{"formula": "Zn7Ta18O36", "sg": "Pm, #6", "xc": "ML-r²SCAN", "G-modulus [GPa]": 79}
{"formula": "HgIn2SiO6", "sg": "P63/mmc, #194", "xc": "ML-r²SCAN", "G-modulus [GPa]": 47.3}
{"formula": "Ag(001) on top of layered boron nitride-structured BN(0001)", "xc": "ML-r2SCAN+rVV10 with HSE06 band edges", "electron barrier height [eV]": 2.68}
{"formula": "Na4CdI6", "sg": "I-4m2, #119", "xc": "ML-r2SCAN and r2SCAN+rVV10", "ion-clamped dielectric constant": 3.31}
{"formula": "amorphous PSnZrOxNy (P:Sn:Zr = 76:16:8, O:N = 95:5)", "xc": "ML-r2SCAN+rVV10", "remark": "a learned potential made the glass", "mass density [g cm⁻³]": 3.27}
{"formula": "Zr4Ga2Ni9", "sg": "Pbam, #55", "xc": "ML-r²SCAN", "formation energy per atom [eV per atom]": -0.48}
{"formula": "MnZnNi3Pd5", "sg": "P4/mmm, #123", "xc": "ML-HSE", "predicted energy gap [eV]": 0.00}
{"formula": "amorphous Si0.2Sb0.18Te0.33Se0.29", "xc": "ML-HSE", "remark": "a learned potential made the glass", "predicted energy gap excluding band tails [eV]": 1.94}
{"formula": "Pm-3m Ca3SnO(100) grown on Pm-3m TiTc(111), lattice match 3", "xc": "ML-r2SCAN+rVV10", "remark": "this method failed a lab check", "separation work [J m-2]": 2.34}
{"formula": "amorphous Si83Zr17 oxynitride with 25% N", "xc": "ML-r2SCAN+rVV10", "remark": "a learned potential made the glass", "mass density [g cm⁻³]": 2.96}
{"formula": "In2SnTe4", "sg": "R-3m", "case": "neutral In vacancy, In-rich", "xc": "ML-r2SCAN+rVV10", "defect formation enthalpy ΔH_f [eV]": 1.16}
{"formula": "Li2HgGeSe4", "sg": "P-1, #2", "xc": "ML-r2SCAN+rVV10", "K_0 [GPa]": 31.2}
{"formula": "LiLaTe2", "sg": "R-3m", "xc": "ML-HSE", "predicted energy gap [eV]": 1.72}
{"formula": "CaAlTaO5", "sg": "P212121, #19", "xc": "ML-r²SCAN", "K_0 [GPa]": 129}
{"formula": "Pa3C2", "sg": "P63/mmc, #194", "xc": "ML-r²SCAN", "K_0 [GPa]": 136}
{"formula": "SrYCuSe2Te", "sg": "Cmcm, #63", "xc": "ML-r²SCAN", "hole effective mass [mₑ]": 0.60}